Crystal, Symmetry, Method, Remark, top zone-centre optical mode [cm^-1]
BaTaNbO6, P3, ML-r²SCAN, without LO-TO splitting, 789
CdIn2Te4, I-42m, ML-r²SCAN+rVV10, without LO-TO splitting, 175
PbSbO2Br, Cmcm, ML-r²SCAN, without LO-TO splitting, 575
Ba3Ra3In8O18, "R-3m, #166", ML-r²SCAN, without LO-TO splitting, 660
Ti5N3, "C2/m, #12", ML-r²SCAN, without LO-TO splitting, 629
YGaTeO6, "P-31c, #163", ML-r²SCAN, without LO-TO splitting, 744
Y2Te3O12, C2/c, ML-r²SCAN+U+rVV10, without LO-TO splitting, 835
TiO(CO3), "C2/c, #15", ML-r²SCAN+D4, without LO-TO splitting, 1576